These calculated values have been blurred a little, so none is exact

Crystal & Symmetry & Case & Functional & Remark & Result \\
\hline
4H-SiC & P63mc & C on Si's site next to a vacancy of Si & approximate HSE06 & C_Si–v_Si can rearrange into a lower defect; v_Si can rearrange into a lower defect & binding energy E$_b$ for C$_{\mathrm{Si}}^{0}$ + V$_{\mathrm{Si}}^{3-}$ -> (C$_{\mathrm{Si}}$–V$_{\mathrm{Si}}$)$^{3-}$ (energy released on pairing) 0.39 eV \\
monoclinic ZrO2 & P21/c & Si on Zr's site next to interstitial F & approximate HSE06 & the host may rearrange around Si_Zr–F_i(0); Si_Zr–F_i can rearrange into a lower defect & acceptor ionization energy (0/-) 0.74 eV \\
zinc blende InP & F-43m & Cd atom occupying an In lattice site neighboring a Mg atom occupying an In lattice site (Cd$_{\mathrm{In}}$–Mg$_{\mathrm{In}}$) & approximate HSE06 & - & binding energy E$_b$ for Cd$_{\mathrm{In}}^{-}$ + Mg$_{\mathrm{In}}^{-}$ + h⁺ -> (Cd$_{\mathrm{In}}$–Mg$_{\mathrm{In}}$)$^{-}$ (energy released on pairing) -0.42 eV \\
Hf1 O4 Zr1 & Pc & Si atom occupying a Hf lattice site neighboring the H interstitial (Si$_{\mathrm{Hf}}$–H$_{\mathrm{i}}$), long-range-ordered alloy & approximate HSE06 & - & binding energy E$_b$ for Si$_{\mathrm{Hf}}^{0}$ + H$_{\mathrm{i}}^{-}$ -> (Si$_{\mathrm{Hf}}$–H$_{\mathrm{i}}$)$^{-}$ (energy released on pairing) 1.5 eV \\